# Machine-learning estimates

When PtTe(0001) (R-3m) on an IrGe(001) (Pnma) substrate is calculated with ML-r2SCAN+rVV10 (remark: this method failed a lab check), the work of separation is 1.15 J/m².
We ran ML-r2SCAN+rVV10 on a neutral O vacancy in Pd2TiO4 (space group I41/a) (O-rich) and found that its defect formation energy is 3.05 eV.